Output of a DFT surrogate for possibly hypothetical materials

EuO in Fm-3m | ML-r2SCAN+rVV10 | interband imaginary permittivity ε″ at 0.75 eV: 14.5
Se₉H₁₄N₂O₂S₂ in P-1, triclinic | ML-r2SCAN+rVV10 | electron DOS mass mde: 2.48 m0